These calculated values have been blurred a little, so none is exact.

When Pb in place of Ge or Si at the interface of Ge on Si(110) (1.59×10¹⁴ per cm²) is treated with approximate hybrid DFT (HSE06), the segregation energy (from the interior of Ge) is 0.01 eV.
The segregation energy (from the interior of InP) that approximate DFT (r2SCAN) assigns to Fe incorporated on Al or In sites at the In0.5Al0.5As/InP(001) heterojunction interface (1.43×10¹⁴ per cm²) is 0.0 eV.
The predicted segregation energy (from the interior of Al0.5Ga0.5As) for S replacing As at the interface between Al0.5Ga0.5As and the GaAs(001) substrate (0.78×10¹⁴ per cm²), using approximate DFT (r2SCAN), is 0.01 eV.
Density functional theory with approximate DFT (r2SCAN) puts the segregation energy (from the interior of GaAs) for the GaAs/Ge(110) heterojunction with Cu incorporated interstitially at the interface (1.46×10¹⁴ per cm²) (remark: another sort of site lies lower) at -0.2 eV.
With the approximate DFT (r2SCAN) functional, the segregation energy (from the interior of Ge) for interstitial Br at the Ge/Si(110) interface (1.59×10¹⁴ per cm²) (remark: another sort of site lies lower) works out to about -0.03 eV.
Approximate hybrid DFT (HSE06) puts the segregation energy (from the interior of Si) for O as an interstitial at the interface of Ge on Si(001) (1.69×10¹⁴ per cm²) (remark: a nearly equal site gives another shift) at about -0.04 eV.
Within approximate DFT (r2SCAN), the segregation energy (from the interior of Si) for N in place of Ge or Si at the interface of Si on Si0.75Ge0.25(001) (1.66×10¹⁴ per cm²) (remark: another sort of site lies lower; the alloy is an ordered stand-in; a nearly equal site gives another shift) comes to about -0.09 eV.
Modelling thallium occupying Ge or Si lattice sites at the interface of germanium on (001)-oriented silicon (1.69×10¹⁴ per cm²) with approximate DFT (r2SCAN), one finds that the segregation energy (from the interior of Si) is about -0.45 eV.
Within the approximate DFT (r2SCAN) approximation, the segregation energy (from the interior of In0.5Al0.5P) for Ge replacing Al, Ga or In at the interface of In0.5Al0.5P grown on (001) In0.5Ga0.5P (0.78×10¹⁴ per cm²) takes the value 0.00 eV.
For the Si0.75Ge0.25/Si(110) heterojunction with Li incorporated interstitially at the interface (1.19×10¹⁴ per cm²) (remark: the alloy is an ordered stand-in), the segregation energy (from the interior of Si) expected from approximate hybrid DFT (HSE06) is -0.05 eV.
The segregation energy (from the interior of In0.25Ga0.75N) that approximate DFT (r2SCAN) assigns to Cu as an interstitial at the interface of In0.25Ga0.75N on GaN(0001) (2.85×10¹⁴ per cm²) is 0.1 eV.
The predicted segregation energy (from the interior of In0.5Ga0.5P) for O replacing P at the interface between In0.5Al0.5P and the In0.5Ga0.5P(001) substrate (1.55×10¹⁴ per cm²), using approximate hybrid DFT (HSE06), is -0.88 eV.
In the case of interstitial Cl at the In0.5Al0.5As/In0.5Ga0.5As(001) interface (1.44×10¹⁴ per cm²), the segregation energy (from the interior of In0.5Al0.5As) from approximate DFT (r2SCAN) is 0.0 eV.
Checked the approximate DFT (r2SCAN) segregation energy (from the interior of Si) for Mg replacing Ge or Si at the interface between Si0.5Ge0.5 and the Si(110) substrate (1.19×10¹⁴ per cm²) (remark: another sort of site lies lower; the alloy is an ordered stand-in) and got -0.47 eV.
Approximate DFT (r2SCAN) predicts the segregation energy (from the interior of InP) for Te incorporated on As or P sites at the In0.5Al0.5As/InP(001) heterojunction interface (1.43×10¹⁴ per cm²) to be about 0.01 eV.
This section concerns interstitial Cu at the In0.5Al0.5As/In0.5Ga0.5As(001) interface (0.72×10¹⁴ per cm²), whose segregation energy (from the interior of In0.5Al0.5As) in approximate DFT (r2SCAN) is about 0.04 eV.
